Task: estimate the ML-HSE06 with spin–orbit coupling result for In0.25Al0.125Ga0.625N/GaN on CdO(0001) (remark: this method failed a lab check).
Answer: electron barrier from In0.25Al0.125Ga0.625N into GaN 0.27 eV

Task: estimate the ML-HSE06 with spin–orbit coupling result for the interface of HgxMg1−xSe (x = 0.6875) with GaAs1−xSbx (x = 0.375), (001) orientation, at the in-plane lattice constant of InP (remark: this method failed a lab check).
Answer: electron barrier from Hg0.6875Mg0.3125Se into GaAs0.625Sb0.375 0.74 eV

Q: What does ML-HSE06 with spin–orbit coupling give for Si0.09375Ge0.90625/InP on Si0.4375Ge0.5625(001) (remark: this method failed a lab check)?
A: The electron barrier from Si0.09375Ge0.90625 into InP is -0.16 eV.

Task: estimate the ML-HSE06 with spin–orbit coupling result for the interface of GaAs1−xPx (x = 0.5625) with AlxGa1−xP (x = 0.8125), (110) orientation, at the in-plane lattice constant of Ge (remark: this method failed a lab check).
Answer: electron barrier from GaAs0.4375P0.5625 into Al0.8125Ga0.1875P -0.29 eV

Task: estimate the ML-HSE06 with spin–orbit coupling result for the interface of InxGa1−xAs (x = 0.4375) with InxAl1−xAs (x = 0.625), (001) orientation, at the in-plane lattice constant of GaAs (remark: this method failed a lab check).
Answer: electron barrier from In0.4375Ga0.5625As into In0.625Al0.375As 0.29 eV

Task: estimate the ML-HSE06 with spin–orbit coupling result for the interface of InxAl1−xN (x = 0.3125) with In0.25Al0.0625Ga0.6875N, (0001) orientation, at the in-plane lattice constant of ZnO (remark: this method failed a lab check).
Answer: electron barrier from In0.3125Al0.6875N into In0.25Al0.0625Ga0.6875N -0.44 eV

Task: estimate the ML-HSE06 with spin–orbit coupling result for AlAs/Cd0.5Mg0.5Se on GaSb(001) (remark: this method failed a lab check).
Answer: electron barrier from AlAs into Cd0.5Mg0.5Se -0.19 eV

Q: What does ML-HSE06 with spin–orbit coupling give for the interface of In0.375Al0.1875Ga0.4375Sb with InxAl1−xAs (x = 0.0625), (001) orientation, at the in-plane lattice constant of In0.375Al0.625As (remark: this method failed a lab check)?
A: The electron barrier from In0.375Al0.1875Ga0.4375Sb into In0.0625Al0.9375As is -0.05 eV.